Estimates for ideal, clean interfaces

Y (0001) on a BaF2 (111) (fluorite type) substrate / ML-r2SCAN+rVV10 (remark: this method failed a lab check: a work of adhesion's change between two substrates) / ideal work of separation (W_sep): 0.85 J/m²
Pm-3m Ni3Si (100) grown on I4/mmm Hf3Te2 (001) / ML-r2SCAN+rVV10 / separation work: 1.76 J/m²
Zn(0001) on PtCoO2(01−12) (delafossite structure) / ML-r2SCAN+rVV10 (remark: this method has passed no lab check, and failed one on pairs that react) / ideal work of separation (W_sep): 1.49 J/m²
V (110) on a NbB (111) (CrB type) substrate / ML-r2SCAN+rVV10 (remark: this method has passed no lab check, and failed one on pairs that react) / ideal work of separation (W_sep): 5.34 J/m²
Pnma ScAlO3 (110) grown on Pnma SrCaGe (100) / ML-r2SCAN+rVV10 / separation work: 1.6 J/m²
P42/mnm RuO2(101) on Pm-3m ScAl3(110) / ML-r2SCAN+rVV10 / separation work: 3.94 J/m²
Pm-3m NbO (100) grown on P63/mmc Pt2B (0001) / ML-r2SCAN+rVV10 / separation work: 4.22 J/m²
I4/m Nb4N5 (100) grown on I4/m Nb5Te4 (100) / ML-r2SCAN+rVV10 / separation work: 0.63 J/m²
Fd-3m Si(100) on P63mc BeO(0001)A / ML-r2SCAN+rVV10 / separation work: 2.19 J/m²
P63/mmc Ru2B3 (10-10) grown on Im-3m Ir3Ge7 (110) / ML-r2SCAN+rVV10 / separation work: 3.02 J/m²
I4/m Zr5Te4 (100) grown on Pm-3m TmTl (110) / ML-r2SCAN+rVV10 / separation work: 1.25 J/m²
Fm-3m CrN (100) grown on C2/c Li3TaO4 (001) / ML-r2SCAN+rVV10 / separation work: 3.03 J/m²